Estimated by a model fitted to DFT

HfZrO4 (space group Pc), nearest-neighbour configuration of a vacancy left by a missing Zr atom and a single F interstitial, an ordered alloy
functional: surrogate HSE06
remark: shallow levels aren't counted
transition level above valence band (-3/-5): 2.53 eV

SiC (space group P63mc), interstitial Sn atom in the +4 charge state, 4H
functional: estimated r2SCAN
hopping barrier for long-range diffusion: 3.67 eV

C-type Y2O3, substitutional N on the O site with Nb at a site normally held by Y as its nearest neighbour
functional: ML-HSE06
energy released by the reaction N_O(0) + Nb_Y(+2) → N_O–Nb_Y(+2): 0.51 eV

alpha-quartz SiO2 (space group P3221), Ba on the Si site paired with S substituting for O
functional: ML-predicted HSE06
remark: shallow levels aren't counted
location of ε(-1/-2) above the valence band edge: 4.66 eV

monoclinic HfO2, complex of an interstitial vanadium atom and Be incorporated on the Hf sublattice
functional: ML-HSE
remark: shallow levels aren't counted
(+3/+1) defect level below the bottom of the conduction band: 5.05 eV

zinc-blende GaP, As_Ga substitution next to selenium replacing a phosphorus atom
functional: ML-estimated HSE06
remark: shallow levels aren't counted
+3/+2 transition level relative to the CBM (downward): 2.19 eV

ZrSiO4 (space group I41/amd), complex of Cu replacing a Si atom and an extra, interstitial Li atom
functional: estimated HSE06
remark: shallow levels aren't counted
E_C − ε(+1/0): 5.4 eV

wurtzite GaN (space group P63mc), Li in place of one Ga atom next to Ti on the Ga site
functional: surrogate HSE06
remark: shallow levels aren't counted
E(+1/0) − E_VBM: 0.15 eV

cubic diamond (C), extra K atom between lattice sites next to one O atom in an interstitial position
functional: surrogate HSE06
charge-conserving binding energy for K_i(+1) + O_i(0) → K_i–O_i(+1): 0.98 eV

Ga2O3 (space group C2/m), interstitial B diffusion, β-phase, charge -1
functional: ML-estimated r2SCAN
migration energy: 1.62 eV

diamond cubic Si (space group Fd-3m), In_Si substitution next to a N atom at an interstitial site
functional: ML-predicted HSE06
remark: shallow levels aren't counted
transition level above valence band (0/-1): 1.12 eV

zinc-blende BAs, diffusing Cr interstitials [+1]
functional: ML-HSE06
hopping barrier for long-range diffusion: 1.47 eV

rutile SnO2 (space group P42/mnm), Y occupying one Sn site directly beside one Sc atom in place of a host Sn atom
functional: ML-predicted HSE06
binding energy associated with Sc_Sn(0) + Y_Sn(-1) → Sc_Sn–Y_Sn(-1): 0.48 eV

hexagonal La2O3 (space group P-3m1), Te on O's site next to interstitial H
functional: estimated HSE06
remark: shallow levels aren't counted
E_C − ε(+3/+1): 3.6 eV

wurtzite AlN, interstitial Ni and substitutional Ga on the Al site side by side
functional: ML-estimated HSE06
remark: shallow levels aren't counted
energy of the 0/-1 transition above the valence band top: 5.45 eV

zinc-blende GaAs, nearest-neighbor pair of a vacancy on the As site and a K_Ga substitution
functional: surrogate HSE06
remark: shallow levels aren't counted
thermodynamic charge transition level (+1/-1) from the valence band: 0.61 eV